Calculated results with some random noise added

polar orthorhombic HfO2, Ti in place of one Hf atom next to Zr in place of one Hf atom
functional: approximate HSE06
defect-pair binding energy for Ti_Hf(-1) + Zr_Hf(0) → Ti_Hf–Zr_Hf(-1): -0.03 eV

4H-SiC, Cl on C's site next to N on C's site
functional: approximate HSE06
energy lowering upon pairing, Cl_C(-1) + N_C(+1) → Cl_C–N_C(0): 0.6 eV

crystalline InGaZnO4, with Ga and Zn ordered in rows, complex of tin at a gallium site and an oxygen atom at an interstitial site
functional: approximate HSE06
binding energy evaluated at the conduction band's bottom: 1.48 eV

bulk hexagonal BN, nearest-neighbour configuration of Si substituting for B and the N_B substitutional defect
functional: approximate HSE06
remark: N_B(+2) may not be converged
binding energy (positive if they attract) (Fermi level at the valence band's top): -1.11 eV

low quartz (SiO2), complex of a Ge_Si substitution and an O_i interstitial
functional: approximate HSE06
+2/+1 charge-state transition energy above the VBM: -0.17 eV

wurtzite AlN, boron in place of one aluminum atom paired with scandium at an aluminum site
functional: approximate HSE06
location of ε(0/-1) above the valence band edge: 5.67 eV

alpha-Al2O3, V_Al-V_O complex
functional: approximate HSE06
remark: the host may rearrange around v_Al–v_O(+2)
E(+2/+1) − E_VBM: 0.75 eV

HfSiO4 [I41/amd], N on O's site next to Si on Hf's site
functional: approximate HSE06
+3/+1 ionization level above the VBM: 1.83 eV

HfZrO4 [Pc], Ti on the Hf site, an ordered alloy
functional: approximate HSE06
remark: the host may rearrange around Ti_Hf(+2)
transition level below conduction band (+2/+1): 4.54 eV

monoclinic ZrO2 [P21/c], single Ta atom replacing Zr next to one Al atom in place of a host Zr atom
functional: approximate HSE06
remark: the host may rearrange around Al_Zr–Ta_Zr(+2); the host may rearrange around Al_Zr(+1)
binding energy associated with Al_Zr(+1) + Ta_Zr(+1) → Al_Zr–Ta_Zr(+2): -0.03 eV

diamond, substitutional Sn on the C sublattice diffusing with a C vacancy with charge -2
functional: approximate HSE06
remark: r2SCAN's barrier changed by -0.90 eV from the smaller supercell to the larger, so it may not be converged in the cell's size
long-range migration barrier (in all three dimensions): 10.03 eV

wurtzite GaN [P63mc], first-neighbour pair formed by a single In atom replacing Ga and N at an interstitial site
functional: approximate HSE06
energy of the +2/+1 transition above the valence band top: 0.74 eV